# Machine-learning estimates

ML-r²SCAN run on Ba₅Zn₃ (#140) finished: orientation-averaged linear expansion coefficient α(300 K) = 21.1 ppm/°C
ML-r²SCAN run on Cr₂Fr₂O₈Sr (#166) (remark: without LO-TO splitting) finished: ω_max(Γ) = 950 cm^-1
ML-r²SCAN run on C₂CuGaHf₄ (#187) finished: Drude plasma energy ħΩ_p = 3.73 eV
ML-r²SCAN run on NiZnZr₄ (#124) finished: Drude plasma energy ħΩ_p = 2.65 eV
ML-r²SCAN+rVV10 run on a-WH (atomic ratio W:H = 69:31, ρ = 1.526 g/cm³) (remark: a learned potential made the glass) finished: Young's modulus = 158 GPa
ML-r²SCAN+rVV10 run on Sc2S3 (P21/m), (101) surface, from the bulk band edges finished: E_vac − E_VBM = 6.46 eV
ML-r²SCAN run on K₃Mo₈N₁₂ (#12), neutral N vacancy, in the nitrogen-rich limit finished: ΔEf = 1.37 eV
ML-r²SCAN run on ZnO (0001) with a HfNi₂Si₂ overlayer finished: interfacial energy γ = -1.69 J/m²
ML-r²SCAN run on La₃O₄Se₃Sr (#38) finished: formation energy from the elements = -2.89 eV per atom
ML-r²SCAN run on SrCu(PO4)F (P212121), at 300 K finished: κL (isotopically pure) = 1.68 W m⁻¹ K⁻¹
ML-r²SCAN+rVV10 run on Fm-3m HoAs(100) on I4/mcm BaTe2(112) (remark: this method failed a lab check) finished: ideal work of separation = 0.74 J/m²
ML-r²SCAN run on PtSc₉Zr₂ (#123) finished: Drude plasma energy ħΩ_p = 2.01 eV
ML-r²SCAN run on BrHOPb (#12), neutral O vacancy, in the oxygen-rich limit finished: ΔEf = 3.37 eV
ML-r²SCAN with HSE06 band edges run on K2Ca6Si4O15 (P2/c), Sr on K's site, in the growth that favours it most (remark: further charges may be stable) finished: defect formation energy E^f for a mid-gap Fermi level = -0.36 eV
ML-r²SCAN run on BaF₄HMnPSr₂ (#166), (011̄8) facet finished: surface energy = 0.54 J/m²
ML-r²SCAN+rVV10 run on Y₂C (0001) grown on CaPtO₃ (110) (remark: this method failed a lab check) finished: ideal work of separation = 5.50 J/m²